Estimates, from a fitted model

# ML-estimated Hill shear modulus [GPa]; ML-estimated bulk modulus [GPa]; ML-estimated enthalpy of formation [eV/atom]
EuNi2Sb2: 33.6, 71, -0.65
FeNiS₂: 37.8, 84, -0.54
Si₀.₉₅Pt₀.₀₅H: 18.4, 22.6, 0.03
ScPd₅ (No. 191): 59, 166, -0.48
CdNiCr₄O₈: 65, 203, -2.12
K₂BrF₅: 10.0, 19.3, -1.96
VBO₄: 31.1, 34.4, -2.42
YSbO₄: 69, 158, -2.70
Mg₀.₉₆Mn₀.₀₄O₂H₂: 36.7, 41.3, -1.89
Be₂SiH₂O₅: 53, 70, -2.53
Pm-3m Mn0.87Pt3.13: 89, 230, -0.33
Mg2MnO4: 79, 153, -2.63
YC0.06B5.64: 82, 170, -0.46
Sm2Cd3Ge3: 41.6, 72, -0.53
Rb₂CoMo₃O₁₁: 17.8, 35.2, -2.02
Te₂N₂O: 12.2, 19.4, 0.17
Yb2Co9Sn14: 57, 107, -0.23
CoNi2F6: 43.4, 108, -2.30
Sc3CoF11: 42.7, 80, -3.80
PrFe0.2Ru0.8AsO: 56, 115, -1.95
Er₂Zr₂O₇: 93, 171, -3.84
C₀.₉₈Sb₀.₀₂: 220, 235, 0.09
Ca₀.₉₉Ba₀.₀₁BO₃: 38.0, 86, -3.00
RbEuCo3: 14.9, 35.2, 0.04
Mg₃F₀.₀₁₄₉Sb₁.₄₇₇₆Bi₀.₄₉₇₅Te₀.₀₁: 14.8, 41.8, -0.47
KMgZnSi₄P₇: 36.8, 69, -0.48
Zr₀.₉Hf₀.₁C₀.₉₆: 170, 224, -1.07
Ni6Sn5: 56, 131, -0.29
LaAl₀.₈₇Ni₄.₁₃: 55, 127, -0.45
GdSi2: 43.5, 91, -0.61
Mg2Si0.79Sn0.2Sb0.0092Ge0.0008: 44.4, 52, -0.24
TaAs1.96P0.04: 105, 161, -0.53